Estimated by a model fitted to DFT

[ML-r2SCAN+rVV10] orthorhombic Nb2B3(010) on monoclinic TaSe3(001): W_sep = 2.4 J/m²
[ML-r2SCAN+rVV10] tetragonal InGaP2(112) [zincblende (110)] on hexagonal MoS2(0001): W_sep = 0.26 J/m²
[ML-r2SCAN+rVV10] cubic CrN(100) on trigonal BaZnO2(01-12): W_sep = 1.38 J/m²
[ML-r2SCAN+rVV10] rhombohedral MoS2(0001) on fluorite CaF2(111): W_sep = 0.28 J/m²
[ML-r2SCAN+rVV10] Pm-3m ScPt3(111) on P63/mmc Hf2S(0001): W_sep = 4.78 J/m²
[ML-r2SCAN+rVV10] CuZn(110) on top of α-MoB-type MoB(112) (remark: this method has passed no lab check, and failed one on pairs that react): W_sep = 3.32 J/m²
[ML-r2SCAN+rVV10] tetragonal Hf3Si2(110) on fcc Pd(111): W_sep = 5.42 J/m²
[ML-r2SCAN+rVV10] fcc Pt(110) on hexagonal MoN(11-20): W_sep = 4.29 J/m²
[ML-r2SCAN+rVV10] TiAl(101) on top of B-terminated CuAl2-type Mo2B(001) (remark: this method has passed no lab check, and failed one on pairs that react): W_sep = 4.34 J/m²
[ML-r2SCAN+rVV10] orthorhombic Sr2Ta2O7(010) on orthorhombic Ca3SiO(100): W_sep = 1.25 J/m²
[ML-r2SCAN+rVV10] orthorhombic NiGe(101) on rhombohedral BiI3(01-12) (remark: this method failed a lab check: work of separation): W_sep = 1 J/m²
[ML-r2SCAN+rVV10] Fd-3m YPt2(111) on Cmcm InBr(010) (remark: this method failed a lab check: work of separation): W_sep = 1.53 J/m²
[ML-r2SCAN+rVV10] hexagonal Hf5Ge3(10-10) on orthorhombic ScSi(010): W_sep = 2.89 J/m²
[ML-r2SCAN+rVV10] Tl(0001) on top of N-terminated TaN(0001) (tungsten carbide type) (remark: this method has passed no lab check, and failed one on pairs that react): W_sep = 1.61 J/m²
[ML-r2SCAN+rVV10] cubic TaN(100) on orthorhombic AuSn4(010): W_sep = 1.11 J/m²
[ML-r2SCAN+rVV10] orthorhombic SiSe2(100) on cubic K2SiF6(111): W_sep = 0.13 J/m²